Compound & Space group & System & Functional & Remark & Result \\
\hline
SiBe2 & P6/mmm & (11-22) surface & ML-GGA-PBEsol & - & workfunction 4.5 eV \\
BaTa6O16 (barium tantalum oxide) & Amm2 & - & ML-r2SCANh & without LO-TO splitting & top zone-centre optical mode 928 1/cm \\